Machine-learning estimates, not calculations

- orthorhombic YF3, +1 state of interstitial Ga atoms: surrogate r2SCAN activation energy for migration 0.94 eV